Within ML-r²SCAN+rVV10, Zr-terminated CaZrO<sub>3</sub>(010) (orthorhombic perovskite structure) with a CuPd(110) overlayer (remark: this method failed a lab check) is found to have a work of separation of 1.42 J/m². Tm4Y3P3S6 (space group P31m) was studied in ML-r²SCAN+rVV10, where its hole mass equals 0.62 m_e. Chlorine on the sulfur site in CsAg<sub>2</sub>VSeS<sub>3</sub> (space group Ama2) was studied in ML-r²SCAN with HSE06 band edges (remark: further charges may be stable), where its transition level above valence band (+1/0) equals 0.67 eV. Within ML-DFT (r2SCAN), Ir<sub>3</sub>RuB<sub>4</sub> (iridium ruthenium boride) (space group Pm) is found to have a shear modulus of 104 GPa. CaCuMg14O16 (space group P4/mmm) was studied in ML-DFT (r2SCAN) (remark: without LO-TO splitting), where its highest zone-center phonon frequency equals 642 cm⁻¹. Within ML-DFT (r2SCAN), amorphous AlHfSiTiO<sub>x</sub> (Al:Hf:Si:Ti = 38:34:22:6) (remark: a learned potential made the glass) is found to have a static dielectric constant of 10.9. Within ML-RPBE, a (102)-oriented surface of LaCuAs<sub>2</sub> (lanthanum copper arsenide) (space group P4/nmm) is found to have an adsorption energy of OOH by RPBE of 2.11 eV. The (001) surface of Zn3(PO4)2 (space group P21/c) (from the bulk band edges) was studied in ML-r²SCAN+U, where its ionization potential equals 7.52 eV.